# Surrogate-model predictions for possibly hypothetical materials

Crystal, Space group, Case, Method, Specific surface energy [J m-2]
monoclinic Sc6CP2(100), "P2_1/c, #14", -, ML-GGA-PBEsol, 1.34
Zn4PTe2Br, Pc, (010) surface, ML-r²SCAN, 0.29
monoclinic Ba3O5(010), "C2/m, #12", -, ML-r2SCAN+U, 0.54
AgAlTeS, I212121, (101) surface, ML-r²SCAN, 0.38